Neural-network predictions for materials that may not exist

| formula | symmetry | method | remark | result |
|---|---|---|---|---|
| NpBr5 | I4/m | ML-HSE06 | - | estimated band gap Eg 1.87 eV |
| Mo3RhB3 | Cmcm | ML-r2SCAN | - | resistivity ρ at 300 K 41.9 μΩ·cm |
| CoAl(110) on Ni2B(101) (CuAl2 structure) | - | ML-r2SCAN+rVV10 | this method failed a lab check | work of separation 4.17 J/m2 |
| Ti8InSn3C4 | P4mm | ML-r2SCAN | - | G 86 GPa |